aluminum thallium gold oxide (Al3TlAu2O6) (space group R-3m) by ML-HSE06 => predicted band gap 1.12 eV
FeCu2InN (space group P4/mmm) by ML-HSE06 => predicted band gap 0.00 eV
SnOSe (space group P2_13) by an ML model of an optimally tuned hybrid with spin-orbit coupling => predicted band gap 1.46 eV
chromium zirconium oxide (Cr2ZrO4) (space group I4_1/a) by ML-HSE06 => predicted band gap 2.49 eV